Br solute in Ru at 450 K | ML-r²SCAN | segregation free energy at grain boundaries (ΔF_seg) -1.62 eV
Ga solute in Cu at 500 K | ML-r²SCAN | segregation free energy at grain boundaries (ΔF_seg) -0.23 eV
Ta in Al at 700 K | ML-r²SCAN | segregation free energy at grain boundaries (ΔF_seg) -0.31 eV
Y solute in Pt at 900 K | ML-r²SCAN | segregation free energy at grain boundaries (ΔF_seg) -0.66 eV
S solute in W at 900 K | ML-r²SCAN | segregation free energy at grain boundaries (ΔF_seg) -2.87 eV
In in Cu at 900 K | ML-r²SCAN | segregation free energy at grain boundaries (ΔF_seg) -0.54 eV
Pd solute in Ti at 500 K | ML-r²SCAN | segregation free energy at grain boundaries (ΔF_seg) -0.33 eV
Au solute in Ru at 700 K | ML-r²SCAN | segregation free energy at grain boundaries (ΔF_seg) -0.69 eV
O solute in Pt at 550 K | ML-r²SCAN | segregation free energy at grain boundaries (ΔF_seg) -0.53 eV
Hg solute in hcp Co at 550 K | ML-r²SCAN | segregation free energy at grain boundaries (ΔF_seg) -0.64 eV
Pd solute in Au at 600 K | ML-r²SCAN | segregation free energy at grain boundaries (ΔF_seg) -0.06 eV
N solute in Al at 850 K | ML-r²SCAN | segregation free energy at grain boundaries (ΔF_seg) -0.32 eV